Approximate values from a learned model for materials that may not exist

[ML-DFT (r2SCAN)] tetragonal Ra2YGa5 in I4/mmm, tetragonal: B/G ratio = 1.53
[ML-DFT (r2SCAN)] hexagonal YHfPt2Ga2 in P-6m2, hexagonal: B/G ratio = 2.44
[ML-r²SCAN+rVV10] triclinic P14B24Cu2O18 in P-1, triclinic: B/G ratio = 1.67
[ML-DFT (r2SCAN)] tetragonal KSeSF3 in P4_2/n, tetragonal: B/G ratio = 1.93
[ML-DFT (r2SCAN)] trigonal TiCr3Ge2C2 in P3m1, trigonal: B/G ratio = 1.54
[ML-DFT (r2SCAN)] monoclinic Fe2PbP in P2_1/c, monoclinic: B/G ratio = 1.83
[ML-DFT (r2SCAN)] monoclinic MgTaVPt3Ge3 in C2, monoclinic: B/G ratio = 2.48
[ML-DFT (r2SCAN)] Y3Ru7Ga2 in R-3m: B/G ratio = 3.34
[ML-r²SCAN+rVV10] orthorhombic Se2H8B2F6LiNO in Cmcm, orthorhombic: B/G ratio = 2.11
[ML-DFT (r2SCAN)] RaSrTi2B4O12 in R-3: B/G ratio = 2.18
[ML-DFT (r2SCAN)] monoclinic LaOsO4 in C2/m, monoclinic: B/G ratio = 2.41
[ML-DFT (r2SCAN)] cubic Mg4Ru6O18Br in I23, cubic: B/G ratio = 2.20
[ML-DFT (r2SCAN)] La2CuGe3 in R-3m: B/G ratio = 1.53
[ML-DFT (r2SCAN)] tetragonal ScVPd2Al2 in P4/mbm, tetragonal: B/G ratio = 2.32
[ML-DFT (r2SCAN)] tetragonal BaAg6Zn2 in P4/mmm, tetragonal: B/G ratio = 3.50
[ML-r²SCAN+rVV10] Ca3Te2S in P-3m1: B/G ratio = 1.51